Estimates, from a fitted model

ML-estimated energy gap [eV]:
TiBr3.75Cl0.25 = 3.03
GeO (germanium monoxide) = 1.97
CuCd2AlTe4 = 1.71
NdAgTe2 = 1.17
K2Li2Sb2H6O3F10 = 5.32
BaZn2N2 (P-3m1) = 1.48
Nd2Hf2O6.5Te0.5 = 3.22
Ga1.65As0.35Te0.003 = 0.81
Ca2Zn0.5Cu0.5Si2O7 (P-421m) = 3.69
Sr2ZnSe3 = 2.80
cubic Ga3Sb2P (F-43m, cubic) = 1.06
Sr3BiCl3O3 = 3.49
GaAgGe3S8 = 2.80
Ca2Y3Co5O14 = 1.21
CsV7TaS15 = 0.15
Ba0.7Sr0.3PSe3 = 2.84
K3YHg3Te6 = 1.26
K2Rb9Bi6I2Cl27 = 2.71
CsEu2Cu2GeS6 = 1.87
Pb0.9Sr0.1Te = 0.44
MgCl1.94Br0.06 = 7.45
Cu2ZnBa0.06Ge0.94S4 = 2.22
DyCrSe0.11O2.89 = 2.84
CsCd2Br3 = 3.21